# Output of a DFT surrogate for known or invented materials (not calculations)

GaRhS3 [P-1] by ML-r2SCAN -> below-gap reflectance 0.24
RbNaCu3O4 [P213] by ML-r2SCAN -> below-gap reflectance 0.14
Al4Sb3AsO16 [I41md] by ML-r2SCAN -> below-gap reflectance 0.10
Ca5Be5Te4Se6 [P1] by ML-r2SCAN -> below-gap reflectance 0.17
Zr3Sc4O12 [P-1] by ML-r2SCAN -> below-gap reflectance 0.13
Ga3AsS3 [Cm] by ML-HSE06 -> below-gap reflectance 0.19
SnCaPb2S6 [P21/c] by ML-HSE06 -> below-gap reflectance 0.23
CdZnSe2 [Pna21] by ML-r2SCAN -> below-gap reflectance 0.19
Ta2SnBe2O8 [C2/c] by ML-r²SCAN+U and HSE06 -> below-gap reflectance 0.13
LiSr6NaAs2O12 [R-3c] by ML-HSE06 -> below-gap reflectance 0.08
BaAg2SiSe4 [I222] by ML-HSE06 -> below-gap reflectance 0.18
ZnMn3La2Li4C3O21 [I4/mmm] by ML-r²SCAN+U -> below-gap reflectance 0.13
TaCu3SeS3 [R3m] by ML-HSE06 -> below-gap reflectance 0.16
LaScB2O6 [R-3] by ML-HSE06 -> below-gap reflectance 0.08
Na2CaGeSe2S2 [C2] by ML-r2SCAN -> below-gap reflectance 0.13
CdKAsO4 [Pnma] by ML-HSE06 -> below-gap reflectance 0.066
Zn4MnMgF12 [P-4n2] by ML-r²SCAN+U and HSE06 -> below-gap reflectance 0.038
TaCdNaO4 [Cmm2] by ML-HSE06 -> below-gap reflectance 0.11
YSF [R-3m] by ML-HSE06 -> below-gap reflectance 0.12
ScSeO3Br [Cmcm] by ML-HSE06 -> below-gap reflectance 0.10
Cu3AgF7 [C2/c] by ML-HSE06 -> below-gap reflectance 0.056
ZrYAgO4 [Imma] by ML-r²SCAN and r²SCAN+rVV10 -> below-gap reflectance 0.12
Zn8SSe7 [R3c] by ML-HSE06 -> below-gap reflectance 0.17
RuY6I10 [P-1] by ML-r²SCAN and r²SCAN+rVV10 -> below-gap reflectance 0.19
AgGaSc2Lu2S8 [R3m] by ML-HSE06 -> below-gap reflectance 0.17
pyrochlore Pt2Lu2O7 by ML-r2SCAN -> below-gap reflectance 0.19
Ba8CrSbW2O18 [P21/c] by ML-r²SCAN+U and HSE06 -> below-gap reflectance 0.11
Ga4Ta2La2I2O13 [Imm2] by ML-r²SCAN+U and HSE06 -> below-gap reflectance 0.12
Hg2Zn7MnTe9Se [P3c1] by ML-r²SCAN+rVV10 and HSE06 -> below-gap reflectance 0.22
NiCa3Ge2O9 [P63/mmc] by ML-HSE06 -> below-gap reflectance 0.13
Na2CdPdO4 [Pmn21] by ML-r2SCAN -> below-gap reflectance 0.16
NbInSrO5 [C2/c] by ML-HSE06 -> below-gap reflectance 0.11